Machine-learning estimates, not calculations

{"formula": "4H-SiC", "case": "Zn on the Si sublattice with a single F atom replacing C as its nearest neighbour", "xc": "ML-predicted HSE06", "reaction energy gain for F_C(+1) + Zn_Si(-2) → F_C–Zn_Si(-1) [eV]": 2.47}